Machine-learning estimates, not calculations

estimated r2SCAN+rVV10 gives P212121 BaSiO3(001) on R-3m NaRhO2(10-14) a work of separation W$_{sep}$ of 0.7 J/m2.
estimated r2SCAN+rVV10 predicts that LaRh$_2$(111) with a Pt$_3$Ge(101) overlayer has a work of separation W$_{sep}$ of 3.4 J/m2.
estimated r2SCAN+rVV10 gives LiBr(100) with a fcc Co(100) overlayer (remark: this method failed a lab check: work of separation) a work of separation W$_{sep}$ of 0.44 J/m2.
estimated r2SCAN+rVV10 gives Fd-3m ZnAl2O4(100) on F-43m SiGe(110) a work of separation W$_{sep}$ of 2.26 J/m2.
estimated r2SCAN+rVV10 predicts that CaAl$_4$O$_7$(11$\bar{1}$) with a Ti$_3$AlC$_2$(0001) overlayer (remark: this method failed a lab check: work of separation) has a work of separation W$_{sep}$ of 2.82 J/m2.
estimated r2SCAN+rVV10 gives B$_6$P(01$\bar{1}$2) with a TmTl(110) overlayer (remark: this method failed a lab check: work of separation) a work of separation W$_{sep}$ of 2.7 J/m2.
estimated r2SCAN+rVV10 predicts that trigonal La$_2$O$_3$(0001) with a HfTe$_2$(0001) overlayer (remark: this method failed a lab check: work of separation) has a work of separation W$_{sep}$ of 0.47 J/m2.
estimated r2SCAN+rVV10 predicts that Fm-3m ScS(100) on P-421m BaTe3(001) (remark: this method failed a lab check: work of separation) has a work of separation W$_{sep}$ of 0.79 J/m2.
estimated r2SCAN+rVV10 gives Si(100) with an IrSi(101) overlayer (remark: this method failed a lab check: work of separation) a work of separation W$_{sep}$ of 2.66 J/m2.
estimated r2SCAN+rVV10 gives Pm-3m AuZn(100) on Pm-3m ScAl3(100) a work of separation W$_{sep}$ of 2.75 J/m2.
estimated r2SCAN+rVV10 predicts that Sr(10$\bar{1}$1) with a Co$_2$AlSi$_2$(0001) overlayer has a work of separation W$_{sep}$ of 2.27 J/m2.
estimated r2SCAN+rVV10 gives I4/m Hf5Te4(110) on Im-3m Ra(100) a work of separation W$_{sep}$ of 0.71 J/m2.
estimated r2SCAN+rVV10 gives PdGa(100) with a NiS(10$\bar{1}$1) overlayer a work of separation W$_{sep}$ of 1.74 J/m2.
estimated r2SCAN+rVV10 predicts that BaO(100) with a cubic La(100) overlayer (remark: this method failed a lab check: work of separation) has a work of separation W$_{sep}$ of 1.29 J/m2.
estimated r2SCAN+rVV10 gives AlF$_3$(0001) with a LaMg(111) overlayer (remark: this method failed a lab check: work of separation) a work of separation W$_{sep}$ of 1.63 J/m2.
estimated r2SCAN+rVV10 gives SbI$_3$(0001) with a LiZn(111) overlayer (remark: this method failed a lab check: work of separation) a work of separation W$_{sep}$ of 1.16 J/m2.
estimated r2SCAN+rVV10 predicts that Li(110) on LaB$_6$(111) (remark: this method has passed no lab check, and failed one on pairs that react) has a work of separation W$_{sep}$ of 1.43 J/m2.
estimated r2SCAN+rVV10 predicts that I4mm Pb2ZrTiO6(110) [perovskite (100)] on P-3m1 SrMg2Sb2(0001) has a work of separation W$_{sep}$ of 1.34 J/m2.
estimated r2SCAN+rVV10 predicts that LiI(100) with a TiO(20$\bar{1}$) overlayer (remark: this method failed a lab check: work of separation) has a work of separation W$_{sep}$ of 0.57 J/m2.
estimated r2SCAN+rVV10 gives ThS$_2$(100) with a Pa(110) overlayer (remark: this method failed a lab check: work of separation) a work of separation W$_{sep}$ of 2.28 J/m2.
estimated r2SCAN+rVV10 predicts that SrMg$_2$Sb$_2$(0001) with a SiO$_2$(101) [P4$_1$2$_1$2] overlayer has a work of separation W$_{sep}$ of 2.03 J/m2.
estimated r2SCAN+rVV10 predicts that cubic PbTe(100) with a tetragonal K2PtCl4(001) overlayer has a work of separation W$_{sep}$ of 0.2 J/m2.
estimated r2SCAN+rVV10 predicts that P63/mmc NiSb(10-10) on P63/mmc LiNbO2(0001) (remark: this method failed a lab check: work of separation) has a work of separation W$_{sep}$ of 0.88 J/m2.
estimated r2SCAN+rVV10 gives MgAg(100) with a Zr$_2$InN(0001) overlayer a work of separation W$_{sep}$ of 2.66 J/m2.